Estimates for ideal, clean interfaces

LaRu2(110) (Fd-3m)/ZnSnF6(01-12) (R-3) interface
functional: surrogate r2SCAN+rVV10
remark: this method failed a lab check: work of separation
work of separation: 2.29 J/m²

PtCoO2(11−20)–Ni(001) interface
functional: surrogate r2SCAN+rVV10
remark: this method has passed no lab check, and failed one on pairs that react
work of separation: 3.15 J/m²